ML-r2SCAN gives orthorhombic Ca5YMn6 (space group Immm, #71) an abs. cross section per particle volume (small sphere in water, 700–1350 nm) of 7.18 μm²/μm³.